Surrogate-model predictions for materials that may not exist (not first-principles results):

With ML-r²SCAN, we obtain for BaAg3Al4 (P4/mmm) an interband ε2 (0.75 eV) of 42.0.
With ML-HSE06, we obtain for BiAl3O6 (C2/m) an electronic polarisability of 12.8 Å³ per formula unit.
Calculations on Pb2Ni5O12 (P42/ncm) with ML-r2SCAN+U yield a Curie Weiss temperature of -2 K.
Calculations on Na3HoF6 (Cmmm) with ML-r2SCAN+rVV10 yield a Debye temperature of 321 K.
Calculations on Mn2AuGa (F-43m) with ML-OFR2 yield a magnetisation of 0.063 T.
With ML-r2SCAN with HSE06 band edges, we obtain for Ti5Si3 on α-Ga2O3(0001) (remark: this method failed a lab check) a hole barrier of 4.64 eV.
Calculations on AgSb3S5 (C2/m) with ML-DD-r2SCANH with spin-orbit coupling yield an excess of the least direct gap over the band gap by DD-r2SCANH of 0.068 eV.
With ML-r2SCAN shifted to the HSE06 gap, we obtain for NaTlCrO4 (P2_1/m) an efficiency of an ideal solar cell 0.5 μm thick by direct absorption of 0.6 %.
Calculations on IrPdWS8 (P3m1) with ML-r2SCAN+rVV10 yield a lowest plasma frequency of 0.64 eV.
With ML-r²SCAN, we obtain for La6Nb3Te2As7 (Cmm2) a highest plasma frequency of 2.48 eV.
Calculations on CdCuF4 (C2) with ML-r2SCAN+U+rVV10 yield a magnon bandwidth of 5.6 meV.
Calculations on Mg11Ir2 (I-43m) with ML-r²SCAN yield a resistivity times mean free path of 19.7 ×10⁻¹⁶ Ω m².
With ML-r²SCAN, we obtain for MgFe2In (Pmma) a largest atomic moment of 2.75 μB.
Calculations on NiSbPO6 (P-31c) with ML-r2SCAN+U yield a hydrostatic bulk modulus of 160 GPa.
Calculations on ScCoGe2 (Pbam) with ML-r²SCAN yield an interband ε2 (0.75 eV) of 28.0.
Calculations on N on Se's site in CsRbY2Se4 (P-6m2) (in the growth that favours it most) with ML-r2SCAN+rVV10 with HSE06 band edges (remark: further charges may be stable) yield a formation energy with Fermi level at valence band top (charge +1) of 2.05 eV.